Learned estimates of DFT results for known or invented materials:

crystal & space group & case & theory & remark & result \\
\hline
Bi$_{4}$Si$_{3}$O$_{12}$(110) (I$\bar{4}$3d)/ErNiSb(110) (F$\bar{4}$3m) interface & - & - & ML-r²SCAN+rVV10 & this method failed a lab check & work of separation 1.6 J/m² \\
iridium(III) sulfide (Ir$_{2}$S$_{3}$) & Pbcn & H interstitial defect (H$_{i}$) & ML-r²SCAN with HSE06 band edges & further charges may be stable & transition level above valence band (+1/0) 1.4 eV \\
Cd$_{4}$Fe$_{4}$O$_{16}$Sc$_{6}$Zn & P2$_{1}$/c & - & ML-r²SCAN+U & - & electron effective mass 0.6 m_e \\
amorphous B53Zn25Ga22 oxide & - & - & ML-r²SCAN with HSE06's shift & a learned potential made the glass; this method failed a lab check & estimated Tauc gap 4.7 eV \\
interface of Ga$_{0.625}$In$_{0.375}$P with In$_{0.0625}$Al$_{0.0625}$Ga$_{0.875}$As, strained to In$_{0.375}$Ga$_{0.625}$As (001) & - & - & ML-HSE06 + SOC & this method failed a lab check & hole barrier from the first layer into the second -0.3 eV \\
interface of Al$_{0.375}$Ga$_{0.625}$P$_{0.0625}$As$_{0.9375}$ with Ga$_{0.3125}$Al$_{0.6875}$Sb, strained to GaSb (001) & - & - & ML-HSE06 + SOC & this method failed a lab check & electron barrier from the first layer into the second 0.9 eV \\
Au$_{4}$Ba$_{3}$Ca$_{3}$Cs$_{3}$Sb$_{3}$Sn$_{4}$ & P4/nmm & (101) face & ML-DFT-r2SCAN & - & ionization potential 2.9 eV \\
In$_{30}$Li$_{9}$Ti$_{20}$ & C2/m & - & ML-DFT-r2SCAN & - & estimated band gap 0.0 eV \\